A fitted model's guesses (not first-principles results).

When Np(CoO4)F (No. 14) is calculated with ML-r2SCAN and HSE06, the low-frequency dielectric constant is 12.
When TlCoF3 (No. 65) is calculated with ML-r2SCAN+U and HSE06, the low-frequency dielectric constant is 16.
When lead fluoroiodide (No. 62) is calculated with ML-r2SCAN and r2SCAN+rVV10, the low-frequency dielectric constant is 49.
When InAl2Sb3 (No. 62) is calculated with ML-r2SCAN and r2SCAN+rVV10, the low-frequency dielectric constant is 13.
When SrCaHf2CoO7 (No. 4) is calculated with ML-r2SCAN+U, with HSE06's ε∞, the low-frequency dielectric constant is 24.
We ran ML-r²SCAN on Cs3Pa3Se4S2O3 (No. 3) and found that its low-frequency dielectric constant is 14.
We ran ML-HSE06 on GaGe2As (No. 31) and found that its low-frequency dielectric constant is 14.
When Ta14Cu9Mo3O50 (No. 4) is calculated with ML-PBEsol+U, the low-frequency dielectric constant is 35.